RhPtInSb [Pmma] by ML-r²SCAN -> smallest principal Drude plasma energy ħω_p 4.21 eV
Y4GaN5 [I4/m] by ML-r²SCAN -> ρ 5.96 g/cm³
Mg6Ag5Au [Cmmm] by ML-r²SCAN -> unscreened Drude ħω_p 7.90 eV
Mn2CoGe [F-43m] by ML-r²SCAN -> figure of merit ρ0λ 16.0 ×10⁻¹⁶ Ω m²
AsCrSe3 [Pc] by ML-r2SCAN+rVV10 -> Poisson ratio (ν) 0.255
Tb11Si2Au2 [P4/mmm] by ML-r²SCAN -> Young's modulus of elasticity 72 GPa
Fr6OBr4 [R-3c] by ML-r2SCAN and r2SCAN+rVV10 -> ionic permittivity 4.04
ordered BaTe0.75Se0.25 [P4/mmm] by ML-DD-r2SCANH with spin-orbit coupling -> Eg^dir − Eg (DD-r2SCANH) 0.014 eV